compound & symmetry & functional & Pugh ratio (K/G) \\
\hline
hexagonal GaCo$_{16}$Ni$_{60}$Rh$_{3}$ & P6$_{3}$/mcm, No. 193 & ML-r2SCAN & 2.17 \\